{"compound": "Ta3W", "space_group": "Fm-3, No. 202", "method": "ML-r2SCAN", "intrinsic resistivity at 300 K [μΩ cm]": 15.1}